Surrogate-model predictions

ML-HSE06 run on 4H-SiC, extra C atom between lattice sites as a nearest neighbour of Zr on the C sublattice finished: binding energy at E_F = the conduction band's bottom = 1.21 eV
ML-estimated HSE06 run on monoclinic HfO2 in P21/c, C on O's site next to Na on Hf's site finished: binding energy (positive if they attract) (between neutral defects) = 7.9 eV